These notes report only estimates from a machine-learned model of what the named methods would give, not calculations or measurements. Some random noise has been added.

If surrogate HSE06 is used for interstitial lithium trapped by a vacancy with two N on neighbouring lattice sites in diamond-cubic Ge (Fd-3m) (remark: all defects neutral), the resulting binding energy of the added interstitial is 2.8 eV.
For interstitial B next to interstitial Li in diamond-cubic Ge (Fd-3m), surrogate HSE06 gives the binding energy (positive if they attract) (between neutral defects) as about 0.93 eV.
For a monovacancy with two Sb and two S substituted in its first shell in silicon-I (remark: all defects neutral), the overall binding energy at the surrogate HSE06 level of theory is 8.6 eV.
The value we adopt for the surrogate HSE06 binding energy (positive if they attract) (between neutral defects) of Ba<sub>Si</sub>–Ru<sub>i</sub> in diamond cubic silicon is about 2.76 eV.
For a system consisting of Ga on Si's site next to La on Si's site in zinc-blende SiGe (F-43m, an ordered alloy), the surrogate HSE06 pairing energy (> 0 is attractive) for neutral defects is about 1.00 eV.
Estimated attachment energy (one extra neutral interstitial joining a neutral cluster, positive if bound) for the defect in Ge (germanium) made by adding the sodium interstitial to a vacancy decorated with two C on adjacent substitutional sites (surrogate HSE06): 3.1 eV.
The surrogate HSE06 number for the stepwise interstitial binding energy of an extra aluminum atom between lattice sites bound to a dopant-vacancy complex of composition Zn4V in α-germanium (remark: all defects neutral) is 3.2 eV.
Entry for an extra sodium atom between lattice sites held at a dopant-vacancy complex of composition Te3V in diamond-cubic Ge (Fd-3m): surrogate HSE06 sequential binding energy (energy with which the preformed neutral cluster holds one further neutral interstitial) = 1.1 eV.
In surrogate HSE06, the E_bind for neutral pair from neutral constituents (> 0 is attractive) associated with the Cd-In pair (Cd(Si)–In(Si)) in silicon is 0.81 eV.
Evaluating the trapping energy (energy released when the neutral cluster binds one more neutral interstitial) for one sulfur atom in an interstitial position trapped by the ZnV cluster in Si with surrogate HSE06 gives 5.5 eV.
The surrogate HSE06 prediction for the sequential binding energy (energy with which the preformed neutral cluster holds one further neutral interstitial) of the complex formed when the F_i defect joins the dopant-decorated vacancy Ga4V in diamond-cubic Ge is 2.7 eV.
Density functional theory with surrogate HSE06 puts the binding energy for neutral defects (energy cost of separating the pair) for the complex formed by substitutional Ag and substitutional Mo (Ag_Ge–Mo_Ge) in Ge (germanium) at 0.39 eV.
We consider a single silver interstitial bound to a vacancy whose nearest neighbours include four Sb in diamond-cubic Ge (remark: all defects neutral), for which the surrogate HSE06 interstitial trapping energy is 2.23 eV.
Surrogate HSE06 stepwise interstitial binding energy for a vacancy whose nearest neighbours include two Ge in diamond cubic elemental silicon with interstitial zinc attached (remark: all defects neutral): 4.98 eV.
For a platinum–lithium defect pair (Pt_i–Li_i) in zinc-blende Si0.5Ge0.5 (alloy with ordered site occupancy), the Eb for neutral pair from neutral constituents (isolated defects minus complex) at the surrogate HSE06 level of theory is about 1.02 eV.
Note that the surrogate HSE06 binding energy E<sub>b</sub> for neutral defects (positive means attraction) for a Fe-vacancy complex (V<sub>Si</sub>–Fe<sub>Si</sub>) in diamond cubic Si is about 1.9 eV.
The surrogate HSE06 number for the E$_b$ for neutral defects (positive means attraction) of the Ag$_\text{Ge}$–Ti$_\text{Ge}$ center in α-germanium is about 0.8 eV.
The surrogate HSE06 number for the binding energy of the complex (isolated defects minus complex) for neutral defects of a defect pair of a substitutional Y dopant and a substitutional Cr dopant in elemental silicon-I is 2.2 eV.
